Calculated results with some random noise added

1. CdTe, Ru in interstitial configuration in the +2 charge state, zinc-blende, unpaired electrons: 4: approximate r2SCAN (remark: The search reached its limit of time before it had tried every likely hop, so a lower path is likelier than usual) migration barrier (in all three dimensions) 0.4 eV
2. InP (F-43m), interstitial Ni diffusion, zinc-blende, charge +1, unpaired electrons: 1: approximate r2SCAN migration barrier (in all three dimensions) 0.9 eV
3. Al2O3 (C2/m), carbon migration by the vacancy mechanism, θ-phase, on O's site, paired with a vacancy of O, charge -2: approximate r2SCAN (remark: At the highest saddle the closed shell isn't the lowest electronic state) migration barrier (along [0 1 0]) 3.56 eV
4. 4H-SiC, -1 state of N on the C site paired with a C vacancy: approximate r2SCAN kinetic barrier to long-range diffusion (within the (0 0 1) plane) 3.2 eV
5. BN (F-43m), +1 state of F interstitial, zinc-blende: approximate HSE06 (remark: r2SCAN's barrier changed by +0.38 eV from the smaller supercell to the larger, so it may not be converged in the cell's size) diffusion barrier (in all three dimensions) 2.29 eV
6. SiO2, Na_int [+1], α-quartz: approximate HSE06 rate-limiting migration barrier (along [0 0 1]) 0.05 eV
7. Au (Fm-3m), Si on Au moving with a neighbouring V_Au, fcc: approximate r2SCAN migration enthalpy (in all three dimensions) 0.04 eV
8. NiSi, Ni-site Mn with an adjacent Ni vacancy, orthorhombic: approximate r2SCAN diffusion barrier (in all three dimensions) 2.35 eV
9. ZnS (F-43m), In in interstitial configuration in the +1 charge state, zinc-blende: approximate r2SCAN long-range migration barrier (in all three dimensions) 0.28 eV
10. Y3Al5O12 (Ia-3d), Mg migration by the interstitial mechanism, garnet, charge +2: approximate HSE06 kinetic barrier to long-range diffusion (in all three dimensions) 0.87 eV
11. rutile SnO2, interstitially diffusing Co, q = +2, unpaired electrons: 3: approximate r2SCAN kinetic barrier to long-range diffusion (along [0 0 1]) 0.52 eV
12. GaAs (F-43m), Hf on Ga moving with a neighbouring V_Ga with charge -2, zinc-blende: approximate r2SCAN diffusion barrier (in all three dimensions) 1.91 eV
13. Cu2O (Pn-3m), Ru migration by the interstitial mechanism, cuprite, charge +1, unpaired electrons: 3: approximate r2SCAN (remark: The search reached its limit of time before it had tried every likely hop, so a lower path is likelier than usual; The lowest form's or the saddle's largest moves, in the smaller cell and then in HSE06, add up to over 0.8 Å, so HSE06's value is less sure) migration barrier (in all three dimensions) 0.89 eV
14. ZnTe (F-43m), Li on Zn moving with a neighbouring V_Zn with charge -3, zinc-blende: approximate HSE06 (remark: The guest and the vacancy have formal charges of one sign, so they may repel, and be kept together only by the definition) long-range migration barrier (in all three dimensions) 1.3 eV
15. anatase TiO2, mobile interstitial Li in charge state +1: approximate r2SCAN hopping barrier for long-range diffusion (in all three dimensions) 0.51 eV
16. La2O3 (P-3m1), Pt migration by the interstitial mechanism, hexagonal, charge 0: approximate HSE06 migration barrier (within the (0 0 1) plane) 0.62 eV
17. SiGe, ordered as zinc blende (the real alloy is random), mobile interstitial Na with charge +1: approximate r2SCAN migration energy (in all three dimensions) 1.16 eV
18. Y2O3, H_i with charge +1, bixbyite: approximate HSE06 migration barrier (in all three dimensions) 1.34 eV
19. fcc Ir, In_Ir–V_Ir pair: approximate r2SCAN migration barrier (in all three dimensions) 2.87 eV
20. bixbyite Sc2O3, mobile interstitial W carrying total charge +2, unpaired electrons: 2: approximate r2SCAN rate-limiting migration barrier (in all three dimensions) 2.24 eV
21. Hf0.5Zr0.5O2 in hafnia's polar orthorhombic form, with Hf and Zr in alternate (001) planes, Ar interstitial in the 0 charge state: approximate HSE06 (remark: r2SCAN's barrier changed by -0.35 eV from the smaller supercell to the larger, so it may not be converged in the cell's size) migration barrier (along [0 0 1]) 1.98 eV
22. wurtzite AlN, mobile interstitial Mo [+2], unpaired electrons: 2: approximate HSE06 migration barrier (within the (0 0 1) plane) 1.91 eV
23. C (Fd-3m), interstitial Ru in charge state 0, diamond-cubic, unpaired electrons: 2: approximate r2SCAN (remark: If the spin changes on the way, to 0 unpaired electrons, the barrier in r2SCAN could be as low as 4.01 eV; If the spin changes on the way, to 0 unpaired electrons, the barrier in HSE06 could be as low as 3.85 eV) migration barrier (in all three dimensions) 4.4 eV
24. crystalline InGaZnO4, with Ga and Zn ordered in rows, +2 state of Ag(i), unpaired electrons: 1: approximate HSE06 (remark: In r2SCAN a form with the displaced host atom further from the guest, or the host further rearranged, lies up to 0.2 eV below the lowest compact form) migration barrier (along [0 1 0]) 0.39 eV